ML estimates for possibly hypothetical materials.

| Compound | Space group | Case | Functional | Remark | Result |
|---|---|---|---|---|---|
| a-Ge–Te–Se (29 at.% Ge, 30 at.% Te and 41 at.% Se) | - | - | ML-r²SCAN | a learned potential made the glass | static dielectric constant 13.3 |
| titanium gallium boride Ti₂GaB₂ | P6̄m2 | - | ML-r²SCAN | - | formation energy -0.85 eV per atom |
| a-Ga–Ge–Se–S (6 at.% Ga, 22 at.% Ge, 7 at.% Se and 65 at.% S) | - | - | ML-r²SCAN+D3 | a learned potential made the glass | formation energy -0.24 eV/atom |
| ZnSc₂Mg₃H₂N₄ | R3m | - | ML-r²SCAN | - | electronic permittivity 6.38 |
| a-Si₀.₇₂Al₀.₂₃P₀.₀₅Ox | - | - | ML-r²SCAN with HSE06's shift | a learned potential made the glass; this method failed a lab check | predicted Tauc gap 6.97 eV |
| Zr₄Mo₃Cr intermetallic | P4/mmm | - | ML-r²SCAN | - | bulk modulus 132 GPa |
| interface between Ir(001) and MgWO₄(010) (wolframite structure) | - | - | ML-r²SCAN+rVV10 with HSE06 band edges | - | electron barrier 1.10 eV |
| RbF | I41/amd | - | ML-r²SCAN and r²SCAN+rVV10 | - | static dielectric constant 6.22 |
| R-3m RbPrSe2(0001) on Cmc21 Si2N2O(110) | - | - | ML-r²SCAN+rVV10 with HSE06 band edges | 4f levels left out | valence offset (film less substrate) 3.79 eV |
| C₄H₆O₃N₂ | P2₁2₁2₁ | - | ML-r²SCAN | - | bulk modulus 14.9 GPa |
| barium lutetium vanadium oxide Ba₂LuVO₆ | Cmc2₁ | - | ML-r²SCAN | - | static dielectric constant 13.8 |
| Cu6CdFe2Pb3Se12 | P-1 | (011) surface | ML-r²SCAN | - | surface energy 0.26 J/m² |
| a-Al₀.₄₉Sn₀.₄₂In₀.₀₉Ox | - | - | ML-r²SCAN+rVV10 | a learned potential made the glass | density 5.25 g/cm³ |
| V2TcRu | Fm-3m | - | ML-r²SCAN | - | bulk modulus 271 GPa |
| copper scandium oxide CuSc₃O₆ | P1̄ | - | ML-r²SCAN | - | predicted band gap 1.00 eV |
| BaCu₆Sn₂ intermetallic | Cmcm | (011) surface | ML-r²SCAN | - | surface energy 0.91 J/m² |
| Ce₃B₂O₆Cl₃ | I4₁/a | - | ML-r²SCAN+U | - | formation energy -3.22 eV per atom |
| interface of β-(Al₀.₃₇₅Ga₀.₆₂₅)₂O₃ with β-(Al₀.₇₅In₀.₂₅)₂O₃ grown on β-Al₀.₅Ga₁.₅O₃(001) | - | - | an ML model of a dielectric-dependent hybrid with spin–orbit coupling | this method failed a lab check | hole barrier from the first layer into the second 0.14 eV |
| interface of LaAl₀.₅Y₀.₅O₃ with CaZrO₃ grown on KNbO₃(001) | - | - | an ML model of a dielectric-dependent hybrid with spin–orbit coupling | this method failed a lab check | hole barrier from the first layer into the second 0.46 eV |
| interface of AlGaAs (81.25% Al) with GaAs grown on Ge(001) | - | - | ML-HSE06 with spin–orbit coupling | this method failed a lab check | electron barrier from the first layer into the second -0.18 eV |
| interface of InAlAs (81.25% In) with MgS₀.₅Se₀.₁₈₇₅Te₀.₃₁₂₅ grown on In₀.₁₈₇₅Al₀.₁₂₅Ga₀.₆₈₇₅As(110) | - | - | ML-HSE06 with spin–orbit coupling | this method failed a lab check | electron barrier from the first layer into the second 0.79 eV |
| hilgardite-type Pb₂B₅O₉Br | - | - | ML-r²SCAN | - | predicted band gap 4.25 eV |
| CuAg₄Ga₂ intermetallic | Cmmm | - | ML-r²SCAN | - | bulk modulus 98 GPa |
| interface of β-(In₀.₁₂₅Ga₀.₈₇₅)₂O₃ with β-Al₁.₂₅In₀.₂₅Ga₀.₅O₃ grown on β-Al₀.₅In₀.₂₅Ga₁.₂₅O₃(010) | - | - | an ML model of a dielectric-dependent hybrid with spin–orbit coupling | this method failed a lab check | hole barrier from the first layer into the second 0.11 eV |
| Si15H15F2PO3 | P-1 | - | ML-r²SCAN+rVV10 | - | electron effective mass 2.22 electron masses |
| a-Ge–Si–As–Te–Se (31 at.% Ge, 26 at.% Si, 12 at.% As, 19 at.% Te and 12 at.% Se) | - | - | an ML model of a learned potential | - | density 4.46 g/cm³ |
| interface between Sn(100) and Sb₂O₃(100) (valentinite structure) | - | - | ML-r²SCAN+rVV10 | this method failed a lab check | work of separation 0.23 J/m² |
| erbium titanium silicide ErTiSi | Pnma | (001) surface | ML-r²SCAN | - | work function 3.15 eV |
| Rb₂OHI(001) surface | P2₁/m | - | ML-GGA-PBEsol | - | ionization energy 5.00 eV |
| LaOCl(001) [P4/nmm] on top of Bi₂O₂Se(103) [I4/mmm] | - | - | ML-r²SCAN+rVV10 with HSE06 band edges | - | valence offset (film less substrate) -2.09 eV |
| ordered Sn₀.₁₂₅Ge₀.₈₇₅Te | P6/mmm | - | ML-GGA-PBEsol | - | formation energy -0.07 eV per atom |
| amorphous SiO₂ with a Zn₃Ni overlayer | - | - | ML-r²SCAN | a learned potential made the glass; this method failed a lab check | effective work function 3.94 eV |